Please note that all values here are machine-learned estimates of the indicated method's results, not actual calculations or measurements. Some random noise has been added.

With surrogate r2SCAN+rVV10, the film-substrate work of separation (including relaxation, with the impurity remaining on the surface where it is more stable) for Cr(110) on rock salt-type TaN(001) with Ti at 1/3 monolayer coverage where the two meet (remark: this method has passed no lab check, and failed one on pairs that react) is 2.57 J/m2.
In surrogate r²SCAN, the segregation energy (energy change on moving the dopant from inside the semiconductor to its most stable interface site) associated with Al at an interstitial site at the Mg/Ge(100) interface (remark: an idealized interface) is about -1.9 eV.
In the surrogate HSE06 description of substitutional Ta paired with an interstitial Ta atom in Si, the association energy (neutral pair from neutral constituents, > 0 is attractive) is about 1.9 eV.
The value we adopt for the surrogate HSE06 binding energy of the complex (energy released on pairing) for neutral defects of a C interstitial defect neighboring a Ni substitutional in diamond-cubic Ge (Fd-3m) is 1.6 eV.
Modelling a carbon interstitial neighboring a carbon dopant on an oxygen site in ceria (CeO2) (Fm-3m, No. 225) with surrogate HSE06, one finds that the complex binding energy (positive means attraction) for neutral defects is about 3.1 eV.
In surrogate r2SCAN+rVV10, the interfacial work of separation (both surfaces relaxed, impurity retained by the one that binds it more strongly) associated with In(101) in contact with MgF₂(110) across an interface containing S at 7.1 atoms per nm² (remark: this method failed a lab check: a work of adhesion's change between two substrates) is about 0.5 J/m2.
